Estimates, from a fitted model

compound | ML-estimated fundamental band gap [electronvolts]
La₂HgSe₄: 1.54
Zn₀.₉₅Cd₀.₀₅Te: 2.23
Ge₀.₅₃Sn₀.₄₇S₂: 3.09
ZnN3: 4.21
KSb0.78Nb0.22O3: 3.72
CsLaCdSe₃ (Cmcm): 2.73
MnSn2S4: 1.10
ZnSiSb₂: 1.18
Al0.969B0.051In1.96Ga1.02P4: 2.17
AgIn₀.₈₄Hf₀.₁₆O₂: 2.83
SbNbOCl₈: 2.50
Eu(AsS2)2: 1.66
RbScTe2: 1.70
H₄Pb₃C₄O₄Sb₄: 1.71
O₇SiWZn₂: 4.11
Co(BrO₃)₂ (P2₁): 3.70
Rb₂CoGe₂Se₆: 1.63
K₂Zn₃O₄ (P2/c): 3.33
Al₀.₈B₀.₂N: 5.91
La₀.₀₈Er₁.₉₂Mo₃O₁₂: 3.49
LiBa₂Pr₀.₇₅Al₀.₂₅O₄: 4.60
Sm₂P₂PbO₉: 4.64
RbSAg: 2.07
Ba₂GdInS₅: 2.90